Neither calculated nor measured, every value below is a machine-learned model's estimate of what the named method would find. Some random noise has been added.

Going by surrogate HSE06, the binding energy (separated minus paired, all defects neutral) for CeO2 containing an interstitial Cu atom and a single P atom replacing Ce as nearest neighbours should be 3.1 eV.
The surrogate HSE06 data give the pair binding energy for the Sn_Ge substitutional defect adjacent to the Ca-on-Ge substitution in GeO2 (P42/mnm) (remark: all defects neutral) as -0.3 eV.
If surrogate HSE06 is used for the Nb adatom paired with one C atom adsorbed on the sheet at nearest-neighbour distance in monolayer MoTe2, the resulting neutral-pair binding energy (positive when the pair is more stable than its separate neutral parts) is about 1.3 eV.
With surrogate HSE06, the total complex binding energy (summed formation energies of the neutral constituents minus that of the neutral cluster) for a complex of one vacancy and three S and one B on adjoining lattice sites in Si (Fd-3m) is 9.15 eV.
Within the surrogate HSE06 approximation, the defect binding energy (pair and separate parts all uncharged, positive means bound) for the first-neighbour pair formed by a single Li interstitial and an interstitial Ag atom in GaAs (F-43m) takes the value 0.6 eV.
[surrogate r2SCAN] The interfacial segregation energy for an extra Fe atom between lattice sites at the Yb3Ge5/Ge(111) interface (remark: an idealized interface) is -1.4 eV.
The surrogate HSE06 number for the pair dissociation energy (energy needed to split the neutral pair into isolated neutral defects) of the F interstitial trapped at the Zr vacancy in zircon, ZrSiO4 is 3.43 eV.
Using surrogate r2SCAN+rVV10, we find that the relaxed work of adhesion for the interface between Bi(0001) and MgB-ended MgB2(10-14) (aluminium diboride structure) containing 1.33 ML of B (remark: this method has passed no lab check, and failed one on pairs that react) is about 0.4 J/m2.
The surrogate r2SCAN+rVV10 functional places the impurity-modified work of separation for W5Si3-type W5Si3(101) covered first with Zr at an areal density of 9.7 nm^-2 and then with Cu(001) (remark: this method has passed no lab check, and failed one on pairs that react) at about 3.7 J/m2.
For the nearest-neighbour configuration of one Pt atom in an interstitial position and the Ba-on-Si substitution in silicon, surrogate HSE06 gives the neutral-state binding energy as 2.9 eV.
The surrogate HSE06 functional places the pairing energy (isolated neutral defects minus neutral pair, positive if bound) for a single Se atom replacing Ge immediately neighbouring the Hf-on-Ge substitution in Ge at 1.69 eV.
Turning to the Na_i defect paired with a single P atom replacing Sb at nearest-neighbour distance in GaSb, the surrogate HSE06 pairing energy (isolated neutral defects minus neutral pair, positive if bound) amounts to 0.11 eV.
Modelling Ag(001) on Al2O3(0001) (corundum structure) with an amount of O equivalent to 0.33 ML between them (remark: not checked against measurements) with surrogate r2SCAN, one finds that the relaxed work of separation is 1.09 J/m².
System: an interface holding B at 8.1 atoms per nm² between Cu(111) and YB6(111) (calcium hexaboride structure) (remark: this method has passed no lab check, and failed one on pairs that react); functional: surrogate r2SCAN+rVV10; work of separation (relaxed separated slabs minus the joined interface, per unit area, with the impurity on its preferred side): about 2.39 J/m2.
For the solute segregation energy (energy with the dopant at its preferred interface site less that with it in the semiconductor) for the Hf4CuSi4/SiGe(110) interface with Mg on a host lattice site (remark: an idealized interface), the surrogate r2SCAN value is -2.66 eV.
Estimated relaxed separation work for the Co(0001)/Ti-ended Ti5Si3(0001) (Mn5Si3 structure) interface with an amount of O equivalent to 0.67 ML (remark: this method has passed no lab check, and failed one on pairs that react) (surrogate r2SCAN+rVV10): 1.66 J/m2.
What does surrogate r2SCAN give for the work of separation (relaxed, with the impurity staying on whichever surface gives the lower energy) of Cu(111) on MoO3(100) (molybdite structure) with 8.1e14 Cl atoms per square centimetre where the two meet (remark: not checked against measurements)? about 0.0 J/m2.
